Estimates, from a fitted model

# ML-estimated heat of formation [eV per atom]; ML-estimated Debye temperature [K]; ML-estimated heat conductivity [W/(cm K)]
Fe(HO)3 = -1.26, 550, 0.0479
AsLaP2Zn3 = -0.73, 320, 0.0236
Ta2GaGe2 = -0.31, 350, 0.123
MnRuO3 = -1.53, 460, 0.052
Te3P2 = 0.04, 180, 0.0165
V2Cu = 0.04, 420, 0.249
Mg2Al6O11 = -3.44, 890, 0.131
ZnTe2 = -0.34, 210, 0.0152
Si3H2Br14 = -0.81, 110, 0.0081
Li0.75Cu0.99Na0.01O2 = -1.10, 450, 0.066
BrCN3Y2 (Cmmm) = -1.49, 300, 0.0490
Si0.93Ge0.07 = -0.05, 580, 0.404
CaLa2O4 = -3.57, 390, 0.0235
Sr11P6H4 = -1.02, 280, 0.0187
orthorhombic rubidium beryllium phosphate (RbBePO4) (No. 62) = -2.82, 480, 0.0280
Ce0.9Nd0.1O1.875 = -3.80, 450, 0.078
KRb5Cr2Sn2O11 = -2.02, 300, 0.0163
Sc3Sn4 = -0.68, 290, 0.134
Ti2In2O7 = -2.65, 530, 0.0246
Mg5Co2 = -0.01, 400, 0.266
In0.96Ga0.04As = -0.29, 250, 0.121
Sr2Sn3I10 = -1.00, 120, 0.00378
cubic Mn11O2 (No. 200) = -0.49, 440, 0.083
Tm2CuO4 = -3.06, 370, 0.058
Cs4NF = -0.98, 99, 0.00495
Sm2HfFe2O4F8 = -3.36, 370, 0.0216
orthorhombic LaCd4 (No. 63) = -0.30, 180, 0.194
hexagonal VRu2 (No. 194) = -0.13, 410, 0.200
SmO2 = -3.27, 420, 0.0498
cubic CoTm2O4 (No. 227) = -3.18, 400, 0.0380
CaIF = -3.03, 210, 0.0233
Ce5Hg3 = -0.39, 140, 0.0437